Values estimated by a neural network

We ran ML-r2SCAN meta-GGA on a-Ti25.6Na23.6O26.4N24.4 (remark: a learned potential made the glass) and found that its zero-frequency dielectric constant is 17.6.
We ran ML-r2SCAN meta-GGA on a-Sn23.9In9.2Al2.1O64.8 (remark: a learned potential made the glass) and found that its zero-frequency dielectric constant is 14.8.